Predictions of a model fitted to DFT for materials that may not exist.

ML-r²SCAN+U and HSE06 run on Sr3La2SO9 (P-3m1) finished: total IR intensity = 12202 km/mol
ML-r²SCAN+rVV10 with HSE06 band edges run on Ba3ScBi3 (C2/m), point defect Ba_Sc (remark: further charges may be stable) finished: (0/+1) defect level below the bottom of the conduction band = 0.96 eV
ML-r2SCAN run on SrGa8Ni2Pt11 (Pm) finished: elastic stiffness constant C12 = 130 GPa
ML-r2SCAN run on HgWO4 (mercuric tungstate) (C2/c) finished: elastic stiffness constant C44 = 30.8 GPa